Estimated by a model fitted to DFT

Q: What does ML-estimated HSE06 give for the nearest-neighbour pair of a vacant Si site and one K atom in an interstitial position in α-quartz SiO2 in P3221?
A: The binding energy (attraction positive) for v_Si(-3) + K_i(+1) → v_Si–K_i(-2) is 5.12 eV.

Task: estimate the ML-HSE06 result for C on O's site next to Mo on Hf's site in monoclinic HfO2.
Answer: stabilization energy of the pair in C_O(-2) + Mo_Hf(+1) → C_O–Mo_Hf(-1) 2 eV